Q: What does ML-HSE06 with spin–orbit coupling give for Al0.75Ga0.25Sb/Al0.25Ga0.75As0.25Sb0.75 on GaAs0.5625P0.4375(110) (remark: this method failed a lab check)?
A: The valence-band offset (Al₀.₇₅Ga₀.₂₅Sb minus Al₀.₂₅Ga₀.₇₅As₀.₂₅Sb₀.₇₅) is 0.01 eV.

Task: estimate the ML-HSE06 with spin–orbit coupling result for GaAs0.5625Sb0.4375/Al0.25Ga0.75As0.375P0.625 on Ge(001) (remark: this method failed a lab check).
Answer: valence-band offset (GaAs₀.₅₆₂₅Sb₀.₄₃₇₅ minus Al₀.₂₅Ga₀.₇₅As₀.₃₇₅P₀.₆₂₅) 0.86 eV

Task: estimate the ML-HSE06 with spin–orbit coupling result for the GaAs/AlAsSb (Sb fraction 0.5) interface, coherently strained to (110)-oriented In₀.₁₂₅Al₀.₈₇₅As (remark: this method failed a lab check).
Answer: valence-band offset (GaAs minus AlAs₀.₅Sb₀.₅) -0.13 eV

Task: estimate the ML-HSE06 with spin–orbit coupling result for the InAlN (In fraction 0.125)/InGaN (In fraction 0.25) interface, coherently strained to (0001)-oriented In₀.₁₈₇₅Ga₀.₈₁₂₅N (remark: this method failed a lab check).
Answer: valence-band offset (In₀.₁₂₅Al₀.₈₇₅N minus In₀.₂₅Ga₀.₇₅N) -0.50 eV